Surrogate-model predictions

compound, space group, case, theory, result
monoclinic HfO2, P21/c, Li at a Hf site paired with a Ti atom occupying a Hf site, ML-HSE06, binding energy (positive if they attract) (Li_Hf(+1) + Ti_Hf(0) → Li_Hf–Ti_Hf(+1)) 0.29 eV
α-Al2O3, -, Li in place of one Al atom next to interstitial N, ML-estimated HSE06, stabilization energy of the pair in Li_Al(-1) + N_i(+2) → Li_Al–N_i(+1) 2.8 eV
diamond-cubic Ge, Fd-3m, Te on Ge's site next to interstitial Ni, surrogate HSE06, "complex binding energy, Te_Ge(+2) + Ni_i(0) → Te_Ge–Ni_i(+2) -0.08 eV"
α-quartz SiO2, -, vacant O site in the first coordination shell of the H interstitial, surrogate HSE06, binding energy (Fermi level at mid-gap) 0.99 eV
zinc-blende SiC, -, P at a site normally held by Si and substitutional Zn on the C site on neighbouring sites, ML-estimated HSE06, reaction energy gain for P_Si(+1) + Zn_C(+1) → P_Si–Zn_C(+2) 0.45 eV
HfZrO4, Pc, "extra Mn atom between lattice sites paired with Ti substituting for Hf at nearest-neighbour distance, an ordered alloy", ML-HSE06, binding energy (positive if they attract) (Ti_Hf(0) + Mn_i(0) → Ti_Hf–Mn_i(0)) 0.79 eV
β-Ga2O3, -, Fe_Ga-Si_Ga pair, ML-HSE06, reaction energy gain for Fe_Ga(0) + Si_Ga(+1) → Fe_Ga–Si_Ga(+1) 0.02 eV
β-Si3N4, -, interstitial Fe atom in the first coordination shell of Ge occupying one Si site, ML-predicted HSE06, complex binding energy for total charge -1 1.53 eV
wurtzite ZnO, -, Ge on Zn's site next to Si on O's site, surrogate HSE06, fixed-charge binding energy (q = 0) 1.27 eV
diamond cubic silicon, Fd-3m, O at an interstitial site adjacent to vanadium at an interstitial site, surrogate hybrid DFT (HSE06), "Eb (neutral defects, positive = bound) 0.66 eV"